Estimates, from a fitted model

If I recall correctly, CuCo0.43Sn1.57S4 (copper cobalt tin sulfide) has an ML-estimated thermal conductivity κ of 1.05 W/(m K).
If I recall correctly, strontium monohydride (SrH) has an ML-estimated bulk modulus of 31.1 GPa.
If I recall correctly, V0.98Te0.02O has an ML-estimated E_g of 0.22 eV.
If I recall correctly, NaCr0.1Sc0.9Se2O6 (#62) has an ML-estimated E_g of 3.9 eV.
If I recall correctly, La2Mn3Cu9Sb7 has an ML-estimated shear modulus of 24.7 GPa.
If I recall correctly, Zn0.714Sb0.078Ga0.117S has an ML-estimated direct gap of 2.5 eV.
If I recall correctly, intermetallic Pr2Pd0.6Ni1.3Mg has an ML-estimated Young's modulus of 60 GPa.
If I recall correctly, CaTaO2P has an ML-estimated E_g of 0.74 eV.
If I recall correctly, Ca1.7Sr0.3PbO4 has an ML-estimated E_g of 3.3 eV.
If I recall correctly, K2MnSBr3O4 has an ML-estimated average volume per atom of 21.8 Å³/atom.
If I recall correctly, Cd3Co2O6 (cadmium cobalt oxide) has an ML-estimated elastic constant c44 of 52 GPa.
If I recall correctly, ordered Al0.75Ga0.25P has an ML-estimated effective mass of 0.424 m0.
If I recall correctly, PrPPt3 has an ML-estimated Debye temperature θ_D of 240 K.
If I recall correctly, intermetallic ErCu2Sn2 (#129) has an ML-estimated lattice parameter a of 5.032 Å.
If I recall correctly, PrSi2Ru3 has an ML-estimated average volume per atom of 16.26 Å³/atom.
If I recall correctly, Cr5Cl8 (chromium chloride) has an ML-estimated highest optical phonon frequency of 361 cm-1.